{"formula": "Ba0.5Pb0.5ZrO3/Sr0.5Pb0.5TiO3 interface grown on PbHf0.25Ti0.75O3(001)", "xc": "an ML model of a dielectric-dependent hybrid + spin-orbit coupling", "remark": "this method failed a lab check", "VBO (Ba0.5Pb0.5ZrO3 relative to Sr0.5Pb0.5TiO3) [eV]": -0.25}